# Approximate values from a learned model for known or invented materials (not first-principles results)

an ML model of a dielectric-dependent hybrid + SOC run on KSbO3/SrHf0.5Ti0.5O3 interface, coherently strained to (001)-oriented NaNbO3 (remark: this method failed a lab check) finished: hole barrier from the first layer into the second = -0.49 eV
ML-r2SCAN meta-GGA run on HfCoGe2 (No. 129), neutral Ge vacancy (V(Ge)), Ge-rich finished: defect formation energy = 1.58 eV
ML-r2SCAN+rVV10 with HSE06 band edges run on CuAlS2(101) covered by Sr2Si(001), fit 2 finished: valence offset (film less substrate) = 1.69 eV
ML-r2SCAN+rVV10 run on Si0.88Y0.08Al0.04O0.292N1.099 glass (remark: a learned potential made the glass) finished: Young's modulus = 207 GPa
ML-r2SCAN meta-GGA run on Si5Te4 (Cc), Te and Si on each other's sites, charge: 0 finished: energy to exchange two nearby atoms = 1.91 eV
ML-r2SCAN+D3 run on amorphous Sb25Si7Se27Te41 (remark: a learned potential made the glass) finished: estimated gap without tail states = 1.21 eV
ML-r2SCAN+U run on Al4Fe2B2PdS12 (Imma) finished: shear modulus = 45.4 GPa
ML-r2SCAN+rVV10 run on Mo(110) on Mo-ended SrMoO3(001) (remark: this method failed a lab check) finished: work of separation = 3.16 J/m²